Estimated by a model fitted to DFT

Crystal; System; Method; Remark; Transition level above valence band (-1/-2) [eV]
monoclinic HfO2; N_i-Ni_i complex; surrogate HSE06; shallow levels aren't counted; 3.62